Values estimated by a neural network (not simulated directly).

Compound & Space group & Case & Functional & Remark & Transition level above valence band (0/-1) [eV] \\
\hline
BaAs2O6 & C2/c & C on As's site & ML-r2SCAN with HSE06 band edges & further charges may be stable & 1.90 \\